Machine-learning estimates, not calculations

wurtzite BeO (P6_3mc), diffusion of interstitial vanadium, q = +1 by ML-predicted r²SCAN -> migration barrier 1.59 eV
c-Si, selenium-iron pair (Se_Si–Fe_i) by ML-estimated HSE (remark: shallow levels aren't counted) -> transition level above valence band (+1/0) 0.76 eV
sphalerite (ZnS), fluorine-fluorine pair (F_S–F_S) by ML-predicted HSE -> binding energy (positive if they attract) (F_S(-1) + F_S(-1) → F_S–F_S(-2)) 0.21 eV
β-Ga2O3, sulfur-strontium pair (S_O–Sr_Ga) by ML-HSE (remark: shallow levels aren't counted) -> transition level above valence band (+1/-1) 2.16 eV
quartz (SiO2) (P3_221), calcium-vacancy pair (Ca_Si–V_O) by surrogate HSE -> binding energy (positive if they attract) (Ca_Si(-1) + v_O(+2) → Ca_Si–v_O(+1)) 5.05 eV
alpha-Al2O3 (R-3c), C on Al's site next to Li on Al's site by ML-predicted HSE (remark: shallow levels aren't counted) -> transition level above valence band (-5/-7) 7.91 eV
monoclinic ordered Hf0.5Zr0.5O2 (Pc), cadmium-fluorine pair (Cd_Zr–F_O), atomically ordered alloy by ML-estimated HSE -> binding energy (positive if they attract) (Cd_Zr(-2) + F_O(-1) → Cd_Zr–F_O(-3)) 0.84 eV
hexagonal GaN, boron-potassium pair (B_Ga–K_Ga) by estimated HSE (remark: shallow levels aren't counted) -> transition level below conduction band (0/-1) 2.04 eV
4H-SiC, lutetium-carbon pair (Lu_Si–C_i) by surrogate HSE (remark: shallow levels aren't counted) -> transition level above valence band (+3/+1) 0.19 eV
bixbyite In2O3 (Ia-3), Mg on In's site next to interstitial O by ML-predicted HSE -> binding energy (positive if they attract) (between neutral defects) 1.4 eV
tungstenite (WS2) (P6_3/mmc), potassium-lithium pair (K_W–Li_W) by ML-estimated HSE (remark: shallow levels aren't counted) -> transition level above valence band (0/-1) 0.48 eV
monoclinic HfO2 (P21/c), Sn on Hf's site next to interstitial N by estimated HSE (remark: shallow levels aren't counted) -> transition level below conduction band (+1/-1) 3.13 eV
β-Si3N4, oxygen-silicon pair (O_N–Si_i) by ML-predicted HSE -> binding energy (positive if they attract) (O_N(-1) + Si_i(0) → O_N–Si_i(-1)) 3.23 eV
Sc2O3 (Ia-3), vanadium migration by the interstitial mechanism, bixbyite, charge +3 by estimated r²SCAN -> migration barrier 2.09 eV
cassiterite (SnO2), calcium-niobium pair (Ca_Sn–Nb_Sn) by ML-HSE -> binding energy (positive if they attract) (Ca_Sn(-2) + Nb_Sn(+1) → Ca_Sn–Nb_Sn(-1)) 1.37 eV
ZB GaAs, iron-magnesium pair (Fe_Ga–Mg_Ga) by ML-HSE (remark: shallow levels aren't counted) -> transition level above valence band (-1/-2) 0.81 eV